Surrogate-model predictions

We ran ML-estimated r2SCAN+rVV10 on fcc Cu(111) grown on cubic SrF2(110) (remark: this method failed a lab check: work of separation) and found that its work of separation W_sep is 0.42 J/m^2.
When orthorhombic LaRh(010) grown on hexagonal NdGa2(10-11) is calculated with ML-estimated r2SCAN+rVV10, the work of separation W_sep is 1.86 J/m^2.